Surrogate-model predictions

Crystal  Theory  Remark  Work of separation [J/m²]
cubic Co<sub>2</sub>MnGa (100)/tetragonal LaCuOSe (102) stack  ML-estimated r2SCAN+rVV10  this method failed a lab check: work of separation  1.9
Im-3m Na(110) on Pm-3m PrMg(100)  ML-estimated r2SCAN+rVV10  -  0.7